Output of a DFT surrogate for materials that may not exist (not simulated directly)

compound	symmetry	system	functional	remark	result
stillwellite-type BaBPO₅	-	T = 300 K	ML-r2SCAN+U	-	isotopically pure lattice thermal conductivity 2.34 W/(m K)
Na2HgGeTe4	I-4	-	ML-HSEsol	-	predicted band gap 1.53 eV
Co₄Pt₅(110)	#139	-	ML-r2SCAN	-	surface energy 1.91 J/m2
Na4Li6Pb5O15	C2/c	-	ML-r2SCAN	-	electronic permittivity 4.17
Ca₂Sc₂In₁₆PdAu	#63	-	ML-r2SCAN	-	predicted band gap 0.00 eV
Ni deposited on diamond(111)	-	-	ML-r2SCAN with HSE06 band edges	this method failed a lab check	electron barrier 4.37 eV
Y₄ZrAu₅	#221	-	ML-r2SCAN	-	formation energy -0.81 eV/atom
Ge₂WO₅	#14	-	ML-TASK	-	predicted band gap 2.90 eV
AuSbSe	#29	temperature: 300	ML-r2SCAN+rVV10	-	mean lattice thermal conductivity with one isotope of each element at 300 K by the Boltzmann equation in r2SCAN 3.8 W/(m K)
Ni2Ge5Te3Pd2	P-1	-	ML-PBEsol	-	phonon-limited resistivity at 300 K 35.2 μΩ cm
crystalline TiCuC₂/a-HfSiO₄ interface	-	-	ML-r2SCAN	a learned potential made the glass	unrelaxed work of separation 1.44 J/m²
melt-quenched amorphous 66.7SiO₂-14.3Al₂O₃-14.3TiO₂-4.8La₂O₃ (mol%)	-	-	ML-r2SCAN	a learned potential made the glass	formation energy -3.05 eV/atom